ML estimates for materials that may not exist:

Na3TiCu2Bi4 in Cmmm by ML-r2SCAN+rVV10 → D(EF) 0.282 per eV per atom
Au8Pt12Ga10Ba5 in #136 by ML-r2SCAN → D(EF) 0.360 per eV per atom
Zn4PtRh2 in #139 by ML-r2SCAN → D(EF) 0.158 per eV per atom
Al8Mg3 in #12 by ML-r2SCAN → D(EF) 0.363 per eV per atom
Al11Ni6Sr5 in #65 by ML-r2SCAN → D(EF) 0.417 per eV per atom
NbZrN2 in #129 by ML-r2SCAN → D(EF) 0.355 per eV per atom
SnAu6Cu2 in #156 by ML-r2SCAN → D(EF) 0.293 per eV per atom
Ga4Cu2Y3 in #12 by ML-r2SCAN → D(EF) 0.412 per eV per atom